README: all listed values are machine-learned estimates of what the stated method would give and should not be cited as calculations or measurements. Some random noise has been added.

In this work, the defect-defect binding energy for interstitial Zn adjacent to the Pd interstitial in germanium (remark: all defects neutral) at the estimated HSE06 level is 0.56 eV.
Estimated HSE06 puts the defect-defect binding energy for the nearest-neighbour pair of the Sc_Ge substitutional defect and an interstitial Pt atom in SiGe, ordered as zinc blende (the real alloy is random) (remark: all defects neutral) at about 3.5 eV.
Entry for substitutional Mo on the Ge site with a substitutional La atom as its nearest neighbour in germanium (remark: all defects neutral): estimated HSE06 binding energy = 1.96 eV.
We report the estimated HSE06 total cluster binding energy for the vacancy-centred SeAs3V cluster in silicon (remark: all defects neutral) as 8.1 eV.
The estimated HSE06 value of the trap binding energy (last interstitial only, all species neutral, positive if trapped) for germanium containing one Al atom in an interstitial position attached to the vacancy-centred Ga2V cluster is 4.8 eV.
The table lists the estimated HSE06 pair binding energy (energy of the isolated neutral defects minus that of the neutral pair) for the nearest-neighbour configuration of Ru at a site normally held by Si and Sn on the Si sublattice in SiGe (F-43m) as 0.4 eV.
If estimated HSE06 is used for an extra Al atom between lattice sites trapped by a monovacancy with one C substituted in its first shell in Ge (Fd-3m), the resulting incremental binding energy (separate cluster and interstitial minus the combined complex, all neutral) is 6.30 eV.
With the estimated HSE06 functional, the defect-defect binding energy for W at an interstitial site with substitutional Ru as its nearest neighbour in germanium (remark: all defects neutral) works out to about 2.1 eV.
